Calculated results with some random noise added

Formula & Space group & Case & Method & Remark & Energy gain upon Ti_Hf(0) + O_i(+2) → Ti_Hf–O_i(+2) [eV] \\
\hline
HfO2 & Pca21 & Ti replacing a Hf atom paired with an O interstitial & approximate HSE06 & the host may rearrange around O_i(+2) & 0.88 \\